# A fitted model's guesses for materials that may not exist (not calculations)

crystal & symmetry & functional & estimated band gap [eV] \\
\hline
Mo₅InB₁₈ & P3m1 & ML-r2SCAN meta-GGA & 0.00 \\
Ba₃Nb₄Mo₂C₁₀ & Pm & ML-r2SCAN meta-GGA & 0.00 \\
Pd₂Zn₅As & Pbam & ML-r2SCAN meta-GGA & 0.00 \\
NbMn4Al4Si6 & I4/mmm & ML-r2SCAN meta-GGA & 0.00 \\
La₂Bi₈Rh₃I₂ & Cm & ML-r2SCAN+rVV10 & 0.00 \\
RbNb₆S₈ & R3̄m & ML-r2SCAN meta-GGA & 0.00 \\
AgMoO₂(AsO₄) & R3 & ML-r2SCAN meta-GGA & 1.79 \\
Co₂Al₂Ga & Immm & ML-r2SCAN meta-GGA & 0.00 \\